La₂NiAg (No. 11)
functional: ML-DFT-r2SCAN
modulus of rigidity: 12 GPa

Sc₂₀Al₆In₂₅Ga₄ (No. 139)
functional: ML-DFT-r2SCAN
modulus of rigidity: 46 GPa

1:2 ordered perovskite barium zinc tantalate
functional: ML-r2SCAN+rVV10
modulus of rigidity: 83 GPa

FeGe₃O₈F₄₈ (No. 12)
functional: ML-r2SCAN+rVV10
modulus of rigidity: 6 GPa

Co4Ni3 (P321)
functional: ML-DFT-r2SCAN
modulus of rigidity: 98 GPa

Y2Zn19Cu2Ag2 (C222)
functional: ML-DFT-r2SCAN
modulus of rigidity: 49 GPa

Zr2Te (P63/mmc)
functional: ML-r2SCAN+D4
modulus of rigidity: 52 GPa

Li₇Ac₄TlIn₇Te₁₇ (No. 115)
functional: ML-DFT-r2SCAN
modulus of rigidity: 16 GPa